ML estimates for real and hypothetical materials.

ML-r2SCAN meta-GGA run on ZnAg2V4O12 (P4/nbm), at 300 K finished: isotopically pure lattice thermal conductivity = 1.30 W/(m K)
ML-r2SCAN+U+rVV10 run on V3Tl2Mn2Na2Cl18 (#44), calculated at 300 K finished: isotopically pure lattice thermal conductivity = 0.49 W/(m K)
ML-r2SCAN meta-GGA run on TlSbB2O6 (#9), calculated at 300 K finished: isotopically pure lattice thermal conductivity = 1.45 W/(m K)
ML-r2SCAN+rVV10 run on HgMg7Se8 (#43), temperature: 300 finished: mean lattice thermal conductivity with one isotope of each element at 300 K by the Boltzmann equation in r2SCAN = 2.68 W/(m K)